Output of a DFT surrogate for real and hypothetical materials.

We ran ML-DFT (r2SCAN) on cubic BaNSc₃ (#221) and found that its states at Fermi level is 0.72 per eV per atom.
We ran ML-r2SCAN+rVV10 on Mo10Ga3Sb3 (P-62m) and found that its states at Fermi level is 0.65 per eV per atom.